Estimates for ideal, clean interfaces

P42/mnm TaO2(100) on Fm-3m Cu(100); ML-r2SCAN+rVV10; work of separation 0.8 J/m²
Im-3m Mo(110) on Fm-3m RbI(100); ML-r2SCAN+rVV10 (remark: this method failed a lab check: work of separation); work of separation 0.5 J/m²
hexagonal Pt$_{2}$B(0001) on tetragonal Ti$_{4}$O$_{5}$(101); ML-r2SCAN+rVV10; work of separation 4 J/m²
I4/mmm Cs2HgO2(101) on F-43m AlSb(111)B; ML-r2SCAN+rVV10; work of separation 1.2 J/m²
Cmc21 Sr2Nb2O7(010) on Pca21 HfO2(110); ML-r2SCAN+rVV10; work of separation 1.5 J/m²
K(110)/K-terminated KMgF$_{3}$(001); ML-r2SCAN+rVV10 (remark: this method failed a lab check: a work of adhesion's change between two substrates); work of separation 0.2 J/m²
Pb(111)/Al-terminated AlB$_{2}$(0001); ML-r2SCAN+rVV10 (remark: this method has passed no lab check, and failed one on pairs that react); work of separation 1 J/m²
CuAu(101)/W-terminated W$_{2}$B(001); ML-r2SCAN+rVV10 (remark: this method has passed no lab check, and failed one on pairs that react); work of separation 4.2 J/m²
P63/mmc Hf(10-10) on P63/mmc La(0001); ML-r2SCAN+rVV10; work of separation 2.6 J/m²
hexagonal TaB$_{2}$(0001) on hexagonal Ba$_{4}$Ta$_{2}$O$_{9}$(0001); ML-r2SCAN+rVV10 (remark: this method failed a lab check: work of separation); work of separation 0.7 J/m²
cubic YB$_{6}$(110) on rhombohedral B(11$\bar{2}$0); ML-r2SCAN+rVV10 (remark: this method failed a lab check: work of separation); work of separation 2.5 J/m²
Ru(0001)/AlN(10$\bar{1}$0); ML-r2SCAN+rVV10 (remark: this method failed its lab check); work of separation 2.7 J/m²
orthorhombic PtGe$_{2}$(110) on monoclinic Co$_{2}$Al$_{9}$(001); ML-r2SCAN+rVV10; work of separation 2.2 J/m²
cubic PrH$_{2}$(111) on trigonal TiTe$_{2}$(0001); ML-r2SCAN+rVV10; work of separation 1.3 J/m²
Im-3m Mo(110) on P63mc CuI(10-10); ML-r2SCAN+rVV10 (remark: this method failed a lab check: work of separation); work of separation 2.1 J/m²
Be(0001)/VSi-terminated V$_{3}$Si(001); ML-r2SCAN+rVV10 (remark: this method has passed no lab check, and failed one on pairs that react); work of separation 3.5 J/m²
tetragonal TaNi$_{2}$(112) on cubic Cu(111); ML-r2SCAN+rVV10; work of separation 3.5 J/m²
R-3m KErS2(10-11) on Pnma Sb2S3(101); ML-r2SCAN+rVV10; work of separation 0.5 J/m²
tetragonal MnPd(110) on cubic Cu(110); ML-r2SCAN+rVV10; work of separation 2.9 J/m²
Fe(110)/MoB(110); ML-r2SCAN+rVV10 (remark: this method has passed no lab check, and failed one on pairs that react); work of separation 4.4 J/m²
cubic Pt(111) on trigonal Pr$_{2}$O$_{2}$Se(0001); ML-r2SCAN+rVV10 (remark: this method failed a lab check: work of separation); work of separation 1.5 J/m²
W(110)/Mo$_{2}$N(100); ML-r2SCAN+rVV10 (remark: this method has passed no lab check, and failed one on pairs that react); work of separation 4.5 J/m²
cubic ErSb(100) on hexagonal SrAgP(10$\bar{1}$0); ML-r2SCAN+rVV10 (remark: this method failed a lab check: work of separation); work of separation 1 J/m²
P63mc Ru7B3(0001) on P-3m1 CaCd2P2(0001); ML-r2SCAN+rVV10 (remark: this method failed a lab check: work of separation); work of separation 2.9 J/m²
R-3m KLaTe2(0001) on F-43m GaN(110); ML-r2SCAN+rVV10; work of separation 0.4 J/m²
tetragonal CdZnTe$_{2}$(112) [zincblende (110)] on tetragonal AgAlSe$_{2}$(101); ML-r2SCAN+rVV10; work of separation 0.5 J/m²
cubic Ag$_{2}$O(110) on SiO$_{2}$(100) (P4$_{1}$2$_{1}$2); ML-r2SCAN+rVV10; work of separation 2.8 J/m²
Be(0001)/LaInO$_{3}$(100); ML-r2SCAN+rVV10 (remark: this method failed a lab check: a work of adhesion's change between two substrates); work of separation 1.9 J/m²
Fddd RuAl2(001) on I4/mmm Th2N2Te(103); ML-r2SCAN+rVV10; work of separation 1.5 J/m²
cubic TiTc(110) on rhombohedral RbPrSe$_{2}$(10$\bar{1}$4); ML-r2SCAN+rVV10 (remark: this method failed a lab check: work of separation); work of separation 1.6 J/m²
orthorhombic Y$_{4}$C$_{5}$(110) on rhombohedral RbErO$_{2}$(10$\bar{1}$4); ML-r2SCAN+rVV10 (remark: this method failed a lab check: work of separation); work of separation 1.1 J/m²
cubic MgCu$_{2}$(110) on cubic Co(111); ML-r2SCAN+rVV10; work of separation 3 J/m²